Task: estimate the ML-r2SCAN+U result for ZnPb2OF6 (C2/c).
Answer: hole effective mass 4.5 m₀

Task: estimate the ML-r2SCAN result for AlAg9S6 (P1).
Answer: hole effective mass 1.50 m₀

Task: estimate the ML-r2SCAN result for Ca3La3AgS8 (R-3m).
Answer: hole effective mass 1.68 m₀

Q: What does ML-r2SCAN+rVV10 give for RuCsH2Cl8 (C2/m)?
A: The hole effective mass is 3.12 m₀.

Task: estimate the ML-r2SCAN+rVV10 result for Mg2Ca3Li10Se6S4 (P3m1).
Answer: hole effective mass 1.10 m₀

Q: What does ML-r2SCAN+rVV10 give for TcS2Cl3 (Pnnm)?
A: The hole effective mass is 7.3 m₀.

Task: estimate the ML-r2SCAN result for Ga2TlBiS6 (C2/c).
Answer: hole effective mass 1.32 m₀

Q: What does ML-r2SCAN+U give for MoFr2F5 (P4/mmm)?
A: The hole effective mass is 17.1 m₀.

Task: estimate the ML-HSE06 with spin-orbit coupling where it matters, averaged at 300 K, over all directions result for SnAg2SrS4 (I222) (carriers: holes).
Answer: direction-averaged hole mass from HSE06 0.39 m₀

Q: What does ML-r2SCAN give for Lu2CsSi3PN4O6 (P21/c)?
A: The hole effective mass is 4.3 m₀.

Task: estimate the ML-r2SCAN+rVV10, averaged at 300 K result for GeGaF7 (P-3).
Answer: average hole effective mass 12.7 m₀

Task: estimate the ML-r2SCAN result for Sc6Ge2O13 (P21).
Answer: hole effective mass 6.5 m₀